Estimated by a model fitted to DFT

formula & space group & system & functional & remark & result \\
\hline
HfZrO4 & Pc & Mg atom occupying a Zr site paired with a N atom at an interstitial site, an ordered alloy & ML-predicted HSE06 & shallow levels aren't counted & transition level above valence band (-1/-3) 3.09 eV \\
alpha-GaN & - & extra, interstitial Cr atom next to an extra, interstitial N atom & estimated HSE06 & - & energy released by the reaction Cr_i(+1) + N_i(-1) → Cr_i–N_i(0) 2.02 eV \\
4H-SiC & - & S on the C sublattice paired with a single F atom replacing C at nearest-neighbour distance & ML-HSE06 & shallow levels aren't counted & +3/+2 level below the conduction band minimum 1.29 eV \\
α-quartz SiO2 & - & B at a Si site next to Li at a Si site & surrogate HSE06 & - & pair binding energy at total charge -1 1.86 eV \\
HfO2 & Pca21 & Se migration by the vacancy mechanism, polar orthorhombic, on O's site, paired with a vacancy of O, charge +2 & ML-predicted r2SCAN & - & migration barrier 1.87 eV \\
α-Al2O3 & - & Nb_Al-Sn_Al pair & ML-estimated HSE06 & shallow levels aren't counted & (-2/-3) level measured from the valence band maximum 7.81 eV \\
monoclinic ZrO2 & - & one S atom in place of a host O atom immediately neighbouring the Si-on-Zr substitution & estimated HSE06 & shallow levels aren't counted & thermodynamic charge transition level (+2/0) from the valence band 2.08 eV \\
C & Fd-3m & complex of substitutional P on the C sublattice and interstitial Co & ML-predicted HSE06 & - & fixed-charge binding energy (q = +2) -1.5 eV \\
BeO & - & 0 state of the C_O-V_O pair, wurtzite & ML-HSE06 & - & hopping barrier for long-range diffusion 3.1 eV \\